SrSc2TiS6 (P21/c) was studied in ML-r²SCAN, where its electronic permittivity by r2SCAN equals 8.2.